- Zr8C4OBi3 [C2/m]: ML-r2SCAN DOS at E_F 0.389 per eV per atom
- Sc2Ni3Pd2 [R-3m]: ML-r2SCAN DOS at E_F 0.603 per eV per atom
- La2InZn3 [Cm]: ML-r2SCAN DOS at E_F 0.570 per eV per atom
- Ni2GeAs [R-3m]: ML-r2SCAN+rVV10 DOS at E_F 0.489 per eV per atom
- La3ZrRh8 [R3m]: ML-r2SCAN DOS at E_F 0.500 per eV per atom
- Tc2MgSn [P4/mmm]: ML-r2SCAN DOS at E_F 0.72 per eV per atom
- EuS2 [P2_1/c]: ML-r2SCAN DOS at E_F 0.92 per eV per atom
- PtZr2WGa8 [R3m]: ML-r2SCAN DOS at E_F 0.304 per eV per atom
- Sr2CoZn2As3 [P63/mmc]: ML-r2SCAN DOS at E_F 0.118 per eV per atom
- Hf3IrS [Cmcm]: ML-r2SCAN DOS at E_F 0.422 per eV per atom
- Y2Pd2Rh4P [I4/mmm]: ML-r2SCAN DOS at E_F 0.605 per eV per atom
- Hf3ZrSc4Au8 [P4/mmm]: ML-r2SCAN DOS at E_F 0.73 per eV per atom
- Ca2Ni4In3Si [P-4m2]: ML-r2SCAN DOS at E_F 0.580 per eV per atom
- Y2Ru3Ge [R-3m]: ML-r2SCAN DOS at E_F 0.687 per eV per atom
- Nb2Pt4Sn3Ge [P3]: ML-r2SCAN DOS at E_F 0.418 per eV per atom
- Au13Zn3 [Fm-3m]: ML-r2SCAN DOS at E_F 0.267 per eV per atom
- Mg3Al4ZnSi5 [Pnma]: ML-r2SCAN DOS at E_F 0.163 per eV per atom
- V2Ti6Al [C2/m]: ML-r2SCAN DOS at E_F 0.91 per eV per atom
- Pd6Cu5Ge [Cmmm]: ML-r2SCAN DOS at E_F 0.240 per eV per atom
- Y5Mn5Al7Ga2Pt4 [Cmmm]: ML-r2SCAN DOS at E_F 0.483 per eV per atom
- Pt2Rh5Si3 [Cmc2_1]: ML-r2SCAN DOS at E_F 0.621 per eV per atom
- Ta7Ti8Cr7Cu5Pd7 [F-43m]: ML-r2SCAN DOS at E_F 0.514 per eV per atom
- Nb2Ga9 [Pc]: ML-r2SCAN DOS at E_F 0.270 per eV per atom
- MnCoNi12 [Amm2]: ML-r2SCAN DOS at E_F 1.05 per eV per atom